Estimates from a network trained on simulations for materials that may not exist.

With ML-r²SCAN, we obtain for BaCsH3 [No. 167] a K0 of 16.8 GPa. With ML-r²SCAN, we obtain for BaNi2Pt2Te2 [No. 63] a K0 of 78 GPa. Calculations on Bi2MgS4 [No. 166] with ML-r2SCAN+rVV10 yield a K0 of 38.8 GPa. Calculations on Ge2HgLa4Te10 [No. 189] with ML-r2SCAN+rVV10 yield a K0 of 41.9 GPa. Calculations on Rh3PdZn4 [I4/mmm] with ML-r²SCAN yield a K0 of 187 GPa. With ML-r2SCAN+rVV10, we obtain for KInF4 [Cmcm] a K0 of 38.2 GPa. With ML-r²SCAN, we obtain for Hg4O4Si [No. 2] a K0 of 40.9 GPa. With ML-r²SCAN, we obtain for CuTi3Zn2 [No. 10] a K0 of 122 GPa. With ML-r²SCAN, we obtain for C3Fe2Li7 [No. 164] a K0 of 53 GPa. Calculations on NiSb16Y15 [No. 35] with ML-r²SCAN yield a K0 of 62 GPa. Calculations on As2Mo5Si [No. 140] with ML-r²SCAN yield a K0 of 226 GPa. With ML-r²SCAN, we obtain for Ge4Mn4Ti3Y5 [No. 160] a K0 of 73 GPa. Calculations on V4GeSeO14 [Cmc21] with ML-r²SCAN yield a K0 of 36.5 GPa. Calculations on Ca5Zn2Sn5 [Immm] with ML-r²SCAN yield a K0 of 44.0 GPa. Calculations on B2BaO7Sb2 [No. 176] with ML-r2SCAN+rVV10 yield a K0 of 54 GPa. With ML-r2SCAN+U, we obtain for ordered Ba0.5Sr1.5BiFeO6 [No. 1] a K0 of 139 GPa. With ML-r²SCAN, we obtain for Be6Ga9Si2Sn3 [P4mm] a K0 of 73 GPa. Calculations on Co7H4O24P6 [No. 2] with ML-r2SCAN+U yield a K0 of 89 GPa. Calculations on As4Mg4Mn2PdRh [No. 1] with ML-r²SCAN yield a K0 of 80 GPa. Calculations on Li3Mn4FeNi3IrGe4 [P-43m] with ML-r²SCAN yield a K0 of 128 GPa. With ML-r²SCAN, we obtain for BaCI [No. 164] a K0 of 16.6 GPa. With ML-r²SCAN, we obtain for GeLaNi4 [No. 65] a K0 of 145 GPa. Calculations on CaCuF6Li [No. 149] with ML-r²SCAN yield a K0 of 71 GPa. Calculations on ordered Sc1.5Ga0.5N [No. 194] with ML-LDA yield a K0 of 149 GPa. Calculations on AgAuBe2O2Zr [No. 160] with ML-r2SCAN+rVV10 yield a K0 of 159 GPa. With ML-r²SCAN, we obtain for Cu4Ho3Sn4 [No. 12] a K0 of 91 GPa. With ML-r²SCAN, we obtain for Au3Ba2BiSn4 [No. 115] a K0 of 57 GPa. Calculations on LaPa6Pt9Zn2 [No. 71] with ML-r²SCAN yield a K0 of 145 GPa. Calculations on Cr6Mo2Nb [No. 7] with ML-r²SCAN yield a K0 of 183 GPa. Calculations on KNbCl6 [C2/c] with ML-r2SCAN+rVV10 yield a K0 of 16.9 GPa. With ML-PBEsol, we obtain for GeMnTi6 [No. 36] a K0 of 136 GPa. With ML-r²SCAN, we obtain for erbium orthoaluminate (ErAlO3) [No. 161] a K0 of 201 GPa.